Surrogate-model predictions

HfZrO4 (Pc), nearest-neighbor pair of substitutional tungsten on the zirconium sublattice and iodine substituting for oxygen, an ordered alloy by estimated HSE06 → equilibrium binding energy at the host's own trapped hole's level -0.82 eV
polar orthorhombic HfO2, single F interstitial immediately neighbouring one C atom in an interstitial position by surrogate HSE06 → complex binding energy with E_F at the conduction band's bottom 0.18 eV
θ-Al2O3, single S atom replacing O immediately neighbouring O occupying one Al site by ML-predicted HSE06 → reaction energy gain for O_Al(-2) + S_O(0) → O_Al–S_O(-2) 2.27 eV
diamond cubic Si (Fd-3m), complex of substitutional Ni on the Si site and one B atom in place of a host Si atom at nearest-neighbour separation by estimated HSE06 → energy released by the reaction B_Si(-1) + Ni_Si(+1) → B_Si–Ni_Si(0) 0.45 eV
rhombohedral LaAlO3 (R-3c), substitutional Mg on the Al sublattice paired with Zn on the La site by ML-HSE06 → binding energy (positive if they attract) (Mg_Al(-1) + Zn_La(-3) → Mg_Al–Zn_La(-4)) -0.23 eV
wurtzite GaN (P63mc), Mn on Ga's site next to Y on Ga's site by ML-predicted HSE06 → energy released by the reaction Mn_Ga(-1) + Y_Ga(0) → Mn_Ga–Y_Ga(-1) 0.08 eV
orthorhombic Si2N2O, nearest-neighbour configuration of an empty N lattice site and W occupying one Si site by surrogate HSE06 → fixed-charge binding energy (q = -1) 2.37 eV
tungstenite (WS2) (P63/mmc), complex of nickel in place of one tungsten atom and a H_i interstitial by estimated HSE06 → binding energy in the neutral charge state 1.58 eV
4H-SiC, Te on C's site next to interstitial Mn by estimated HSE06 → binding energy of the complex formed via Te_C(0) + Mn_i(-1) → Te_C–Mn_i(-1) 0.6 eV
baddeleyite (ZrO2), calcium on the zirconium site beside a Ba_Zr substitution by ML-HSE06 → binding energy with the Fermi level at the conduction band's bottom -0.45 eV
rutile TiO2 (P42/mnm), B on the Ti sublattice adjacent to a single Re atom replacing Ti by estimated HSE06 → binding energy for all-neutral constituents 2.71 eV
wurtzite AlN, complex of an As atom occupying an Al site and a Hf_Al substitution by ML-estimated HSE06 → binding energy (positive if they attract) (As_Al(0) + Hf_Al(+1) → As_Al–Hf_Al(+1)) 0.52 eV